In place of calculations or measurements, all entries below give a machine-learned model's estimate of what the named method would yield. Some random noise has been added.

Here the bulk-to-interface transfer energy (dopant energy at the best interface site minus that in the semiconductor) for an extra Ag atom between lattice sites at the plane of contact between PdIn and Ge(001) (remark: an idealized interface) is given by estimated r2SCAN as about -1.6 eV.
If estimated HSE06 is used for interstitial C attached to a complex of one vacancy and two In on adjoining lattice sites in Si (remark: all defects neutral), the resulting interstitial trapping energy is 4.45 eV.
Question: For the Tl(0001)/rhombohedral MoB2-type MoB2(01-12) interface after the addition of 11.6 atoms of Zr per square nanometre (remark: not checked against measurements), what is the impurity-modified work of separation in estimated r2SCAN? Answer: 1.5 J/m².
When an interface between amorphous Sn0.6Zn0.4O1.6 and Si(001) containing Te occupying one Si site (remark: an idealized interface; a learned potential made the glass) is treated with estimated r2SCAN, the interfacial dopant segregation energy is -2.29 eV.
Going by estimated r2SCAN, the best-site segregation energy for an interstitial F atom at the boundary between Si(111) and a film of WP2 (remark: an idealized interface) should be -1.6 eV.
Turning to SiGe containing one Co atom in place of a host Ge atom and Re substituting for Ge as nearest neighbours, the estimated HSE06 pair binding strength (energy by which the neutral pair lies below its separate neutral constituents) amounts to 0.1 eV.
For a system consisting of a layer of Bi(0001) on a substrate of Pd2Si(0001) (Fe2P structure) with F at a dose of 5.5e14 cm^-2 sandwiched between them (remark: not checked against measurements), the estimated r2SCAN relaxed film-substrate work of separation is 0.45 J/m2.
Within estimated r2SCAN, the segregation energy (dopant energy at the best interface site minus that inside the semiconductor) for substitutional Ga on the Si site at the interface that Si(001) forms with amorphous Si0.9Ge0.1O2 (remark: an idealized interface; a learned potential made the glass) comes to about -0.5 eV.
The predicted pair binding strength (energy by which the neutral pair lies below its separate neutral constituents) for Ge (Fd-3m) containing Cl at a site normally held by Ge and a substitutional Mn atom as nearest neighbours, using estimated HSE06, is 1.6 eV.
Note on a dopant-vacancy complex of composition Mg2CV in silicon (remark: all defects neutral): total binding energy with estimated HSE06 is 4.4 eV.
The estimated r2SCAN result for the segregation energy (final minus initial energy as the dopant leaves the semiconductor interior for the best interface site) of Li at an interstitial site at the buried interface of Mo3Si-covered Si(110) (remark: an idealized interface) is about -0.3 eV.
We consider Pb(111)/X1 oxyorthosilicate-type La2SiO5(100) with 1/3 ML of O between film and substrate (remark: not checked against measurements), for which the estimated r2SCAN interfacial work of separation (both surfaces relaxed, impurity retained by the one that binds it more strongly) is 0.6 J/m2.
The table lists the estimated r2SCAN interfacial segregation energy (energy at the preferred interface site, taking the semiconductor interior as zero) for B occupying one Si site at an interface site in the SrSi/SiGe(110) stack (remark: an idealized interface) as -0.13 eV.
Estimated HSE06 puts the interstitial detachment energy (cost of moving the added interstitial far from the cluster, all species neutral) for the vacancy-centred Zn4V cluster in silicon with an interstitial B atom attached at 2.37 eV.
For the best-site segregation energy of the N interstitial where LaSe meets SiGe(001) (remark: an idealized interface), estimated r2SCAN yields -1.9 eV.
For a single Fe interstitial where NiGa meets SiGe(001) (remark: an idealized interface), estimated r2SCAN gives the dopant segregation energy (positive if the dopant prefers the semiconductor interior to every interface site) as -2.2 eV.
